Estimated by a model fitted to DFT

According to ML-estimated r²SCAN+rVV10, ZnSnSb2(110) (I-42d) with a Ru(0001) (P63/mmc) overlayer (remark: this method failed a lab check: work of separation) has a separation work of 2.42 J m-2.
At the ML-estimated r²SCAN+rVV10 level, F-43m ScPdSb(110) on F-43m CdTe(100) shows a separation work of 1.07 J m-2.
At the ML-estimated r²SCAN+rVV10 level, LaCuO2(01-12) (R-3m) with an AuSn(10-11) (P63/mmc) overlayer (remark: this method failed a lab check: work of separation) shows a separation work of 0.91 J m-2.
At the ML-estimated r²SCAN+rVV10 level, Ta5B6(010) (Cmmm) with a Co(0001) (P63/mmc) overlayer shows a separation work of 5.72 J m-2.
At the ML-estimated r²SCAN+rVV10 level, Hf(10-11) (P63/mmc) with an YbSi2(10-11) (P6/mmm) overlayer shows a separation work of 2.91 J m-2.
According to ML-estimated r²SCAN+rVV10, CaMg2As2(10-11) (P-3m1) with a Bi(0001) (R-3m) overlayer (remark: this method failed a lab check: work of separation) has a separation work of 0.44 J m-2.
At the ML-estimated r²SCAN+rVV10 level, Mg(10-10) (P63/mmc) with a Ca(110) (Fm-3m) overlayer shows a separation work of 1.14 J m-2.
At the ML-estimated r²SCAN+rVV10 level, PdHg(110) (P4/mmm) with a TiSi2(111) (Fddd) overlayer shows a separation work of 2.03 J m-2.
According to ML-estimated r²SCAN+rVV10, K3Bi(10-11) (P63/mmc) with a TiTc(100) (Pm-3m) overlayer (remark: this method failed a lab check: work of separation) has a separation work of 1.26 J m-2.
According to ML-estimated r²SCAN+rVV10, In(101) (I4/mmm) with a LaPd3(111) (Pm-3m) overlayer has a separation work of 2.05 J m-2.
At the ML-estimated r²SCAN+rVV10 level, the Pt3Sn(111)/VSi-terminated V3Si(001) interface (remark: this method has passed no lab check, and failed one on pairs that react) shows an ideal work of separation (W_sep) of 4.02 J m-2.
According to ML-estimated r²SCAN+rVV10, MgI2(0001) (P-3m1) with a HfH2(101) (I4/mmm) overlayer (remark: this method failed a lab check: work of separation) has a separation work of 0.21 J m-2.
At the ML-estimated r²SCAN+rVV10 level, P21/c HfO2(10-1) on P-3m1 CaCd2P2(10-11) shows a separation work of 0.98 J m-2.
According to ML-estimated r²SCAN+rVV10, F-43m SiC(110) on P-3m1 PtS2(0001) has a separation work of 0.65 J m-2.
At the ML-estimated r²SCAN+rVV10 level, ScAuSn(110) (F-43m) with a MnGa(001) (P4/mmm) overlayer (remark: this method failed a lab check: work of separation) shows a separation work of 2.82 J m-2.
According to ML-estimated r²SCAN+rVV10, K2HgO2(001) (I4/mmm) with a Nb2C(100) (Pnma) overlayer (remark: this method failed a lab check: work of separation) has a separation work of 2.61 J m-2.